| Formula | Symmetry | Method | Result |
|---|---|---|---|
| RbSnGeSiP3 | C2/m | ML-r2SCAN+rVV10 | shear modulus 14.0 GPa |
| CaGe on O-terminated diamond(100) | - | ML-r2SCAN | interface energy -4.20 J/m² |